Rough figures, taken from calculations and perturbed at random.

This section concerns Pnma Ir3Si4(100) on Imma Zn2SnO4(011) [spinel (111)] (remark: this method failed a lab check: a barrier's change between two metals on one substrate), whose Schottky barrier height for holes in approximate r²SCAN+rVV10 with HSE06 band edges is 2.75 eV.
For the Schottky barrier height for holes for Pd2B/GaP(001) (remark: this method failed its lab check), the approximate r²SCAN with HSE06 band edges value is 1.01 eV.
Within the approximate r²SCAN with HSE06 band edges approximation, the Schottky barrier height for holes for ZrNi/β-Ga2O3(100) (remark: this method failed its lab check) takes the value about 4.57 eV.
Going by approximate r²SCAN+rVV10 with HSE06 band edges, the Schottky barrier height for holes for the Os(0001)/ML GeSe contact (remark: the sheet didn't stay whole; this method failed a lab check: a barrier's change between two contacts, against spectra) should be 0.47 eV.
In the approximate r²SCAN+rVV10 with HSE06 band edges description of a film of Ir2P(110) on RuSi(110) (remark: this method failed a lab check: a barrier's change between two metals on one substrate), the Schottky barrier height for holes is -0.2 eV.
In the case of amorphous Al0.7Sc0.3O1.29N0.14 on Ga2AsP (remark: a learned potential made the glass; this method failed its lab check), the hole barrier height from approximate r²SCAN with hybrid band edges is 2.87 eV.
The approximate r²SCAN with HSE06 band edges data give the Schottky barrier height for holes for LaSi/InP(001) (remark: this method failed a lab check: a barrier's change between two contacts on one III–V crystal; this method failed a lab check: a barrier's change between two nitrides or other such compounds on Si or Ge) as about 0.92 eV.
The approximate r²SCAN with HSE06 band edges Schottky barrier height for holes for the largely disordered Mg/HfO2 interface, interfacial oxygen 2 nm⁻² (remark: a learned potential made the glass; doubtful) is about 4.65 eV.
Property: Schottky barrier height for holes; system: a film of YGa2(0001) on InAs(111)A (remark: this method failed a lab check: a barrier's change between two metals on one substrate); approximate r²SCAN+rVV10 with HSE06 band edges value: about 1.0 eV.
